Predictions of a model fitted to DFT for possibly hypothetical materials.

cesium indium antimonide (Cs₃In₁₃Sb₁₀) (R3m, No. 160) by ML-r2SCAN+rVV10 => modulus of elasticity in shear 21.4 GPa
ZnBi₂OsSe₃S₃ (P-42₁m, No. 113) by ML-DFT-r2SCAN => modulus of elasticity in shear 24.9 GPa